Estimates only: a machine-learned model predicted what each named method would give, and no value below is a calculation or measurement. Some random noise has been added.

With the ML-HSE06 hybrid DFT functional, the binding energy of the complex (neutral pair from neutral constituents, energy cost of separating the pair) for a silicon substitutional on phosphorus paired with a chlorine substitutional on phosphorus in zinc-blende indium phosphide (F-43m) works out to 1.3 eV.
We report the ML-HSE06 hybrid DFT complex binding energy (positive = bound) for neutral pair from neutral constituents for a substitutional Ca dopant next to a substitutional Pd dopant in Si as 2.2 eV.
For a Pd interstitial defect complexed with a Br-for-O substitution in B4 ZnO, we find the ML-HSE06 hybrid DFT binding energy (> 0 is attractive) for neutral defects to be -0.1 eV.
We report the ML-r2SCAN+rVV10 relaxed work of separation for the Ru(0001)/baddeleyite-type HfO2(001) boundary decorated with O at a dose of 3.8e14 cm^-2 (remark: this method failed a lab check: a work of adhesion's change between two substrates) as 2.1 J/m2.
Next is an interstitial C atom at the plane of contact between HfIr3 (relaxed from COD 1522740) and Si(111) (remark: an idealized interface), where ML-r2SCAN meta-GGA puts the best-site segregation energy at about -2.01 eV.
Property: pair binding energy (energy released on pairing) for neutral defects; system: the Cd-vacancy pair (Cd_Si–V_C) in 3C-carborundum (F-43m, cubic); ML-HSE06 hybrid DFT value: 4.21 eV.
The ML-r2SCAN+rVV10 relaxed interfacial work of separation for the Ru(0001)/β-silicon nitride-type Si3N4(10-10) stack with 3.4 atoms/nm² of F between the layers (remark: this method failed its lab check) is 0.3 J/m2.
Note that the ML-HSE06 hybrid DFT Eb for neutral defects (positive = bound) for a beryllium–boron defect pair (Be_Ge–B_i) in germanium is about 1.7 eV.
Evaluating the total binding energy for a vacancy decorated with one Zn and one Ga on adjacent substitutional sites in diamond-cubic germanium (remark: all defects neutral) with ML-HSE06 hybrid DFT gives 1.56 eV.
For the stepwise interstitial binding energy of the Fe interstitial trapped by a complex of one vacancy and one Bi on adjoining lattice sites in diamond-cubic Ge (Fd-3m) (remark: all defects neutral), ML-HSE06 hybrid DFT yields 2.9 eV.
